compound & symmetry & functional & energy advantage of parallel spin alignment over the best alternative arrangement [meV per magnetic atom] \\
\hline
YIrZr4 & P21/c & ML-DFT-r2SCAN & 0 \\